This document contains no calculations or measurements, only machine-learned estimates of what each named method would give. Some random noise has been added.

The pair binding energy for neutral defects (positive means attraction) that ML-predicted HSE06 hybrid DFT assigns to B at an interstitial site paired with Ru at an interstitial site (B_{i}–Ru_{i}) in diamond cubic Si is 1.96 eV.
The binding energy of the complex (neutral pair from neutral constituents, positive means attraction) obtained with ML-predicted HSE06 hybrid DFT for a nearest-neighbor Ni<sub>Si</sub>–Fe<sub>Ge</sub> pair in zinc-blende GeSi (alloy with ordered site occupancy) is 0.81 eV.
For the best-site segregation energy (interface minus semiconductor interior) for an extra Zr atom between lattice sites at the plane of contact between TiNi3 and Si(111) (remark: an idealized interface), the ML-predicted r2SCAN meta-GGA value is -3.9 eV.
The ML-predicted r²SCAN+rVV10 number for the relaxed work of separation of a layer of W(110) on a substrate of YF3(001) with F at 13.8 atoms per nm² sandwiched between them (remark: this method failed a lab check: a work of adhesion's change between two substrates) is about 0.7 J/m^2.
Checked the ML-predicted HSE06 hybrid DFT total complex binding energy (summed formation energies of the neutral constituents minus that of the neutral cluster) for the vacancy-centred Bi2In2V cluster in diamond cubic Si (Fd3̄m) and got about 7.1 eV.
In ML-predicted r2SCAN meta-GGA, the segregation energy associated with the Hf_i defect at the interface of ScPd3 on Si(111) (remark: an idealized interface) is about -3.5 eV.
For the bulk-to-interface transfer energy (dopant energy at the best interface site minus that in the semiconductor) of an interstitial Zn atom at the Ge(110) face beneath a layer of La (fcc) (remark: an idealized interface), ML-predicted r2SCAN meta-GGA yields about -3.0 eV.
Density functional theory with ML-predicted HSE06 hybrid DFT puts the complex binding energy for neutral defects (positive = bound) for Mg on Si's site next to interstitial Zn in zinc-blende SiGe (F-43m, an ordered alloy) at about 1.92 eV.
ML-predicted HSE06 hybrid DFT | the Ag_i-Al_i complex in zinc-blende InP (F-43m) | complex binding energy for neutral defects (energy cost of separating the pair) | 1.1 eV
